Surrogate-model predictions (not simulated directly).

AlMn$_{2}$ [Fddd, No. 70] was studied in ML-r²SCAN, where its F$_{vib}$(50 K) equals 40.1 meV per atom.

Within ML-r²SCAN, ZnTiTeO₆ [#163] is found to have a F$_{vib}$(50 K) of 72.2 meV per atom.

Within ML-r²SCAN, K2LiAsO4 [Cmc21] is found to have a F$_{vib}$(50 K) of 62.2 meV per atom.

Within ML-r²SCAN, Ir$_{5}$OSb$_{3}$ [P6$_{3}$/mcm, No. 193] is found to have a F$_{vib}$(50 K) of 27.7 meV per atom.

Within ML-r2SCAN+rVV10, AlBa$_{2}$S$_{5}$Sc [Cmc2$_{1}$, No. 36] is found to have a F$_{vib}$(50 K) of 37.7 meV per atom.

Within ML-r²SCAN, RaSrBi2Sb2O12 [P21/c] is found to have a F$_{vib}$(50 K) of 62.2 meV per atom.

Within ML-r2SCAN+rVV10, Mn2Ta2O7 [C2/m] is found to have a F$_{vib}$(50 K) of 63.7 meV per atom.

Within ML-r2SCAN+U, Ta4Cu4Ni2Pt2O17 [P21] is found to have a F$_{vib}$(50 K) of 62.7 meV per atom.

Within ML-r²SCAN, CoO$_{2}$Po$_{2}$Sr$_{2}$Zn [P3m1, No. 156] is found to have a F$_{vib}$(50 K) of 31.5 meV per atom.

GaPdScTa [P1, No. 1] was studied in ML-r²SCAN, where its F$_{vib}$(50 K) equals 28.2 meV per atom.

CaO$_{6}$RuZn [C2/m, No. 12] was studied in ML-r2SCAN+U, where its F$_{vib}$(50 K) equals 65.2 meV per atom.

GaSn3BiP3 [R-3m] was studied in ML-r2SCAN+rVV10, where its F$_{vib}$(50 K) equals 28.6 meV per atom.

Sr(OH)Br [Pnma] was studied in ML-r²SCAN, where its F$_{vib}$(50 K) equals 99.8 meV per atom.

FeSiZr [Pnma, No. 62] was studied in ML-r²SCAN, where its F$_{vib}$(50 K) equals 44.5 meV per atom.

Ga$_{2}$Zr [C2/m, No. 12] was studied in ML-r²SCAN, where its F$_{vib}$(50 K) equals 29.8 meV per atom.

Within ML-r²SCAN, La2Cd3Sb13PtO33 [P2] is found to have a F$_{vib}$(50 K) of 59.4 meV per atom.

GdBi7N8O24 [C2] was studied in ML-r²SCAN, where its F$_{vib}$(50 K) equals 79.4 meV per atom.

Within ML-r2SCAN+U, Ca$_{2}$Co$_{3}$F$_{20}$Mg$_{2}$Zn$_{3}$ [C2/c, No. 15] is found to have a F$_{vib}$(50 K) of 50.2 meV per atom.

SnSiS3 [C2/m] was studied in ML-r2SCAN+rVV10, where its F$_{vib}$(50 K) equals 43.3 meV per atom.

Within ML-r2SCAN+U, Cr$_{16}$MnNi$_{7}$O$_{32}$ [P4$_{2}$/m, No. 84] is found to have a F$_{vib}$(50 K) of 74.2 meV per atom.

Within ML-r2SCAN+U, Ni$_{4}$O$_{9}$Ta$_{2}$ [P-3c1, No. 165] is found to have a F$_{vib}$(50 K) of 66.3 meV per atom.

Within ML-r2SCAN+U, Mn3Ga2Ti3O12 [Ia-3d] is found to have a F$_{vib}$(50 K) of 67.1 meV per atom.

BaO$_{12}$SrTi$_{6}$ [Pm-3m, No. 221] was studied in ML-r²SCAN, where its F$_{vib}$(50 K) equals 62.7 meV per atom.

Within ML-r2SCAN+rVV10, CsF [P63/mmc] is found to have a F$_{vib}$(50 K) of 19.8 meV per atom.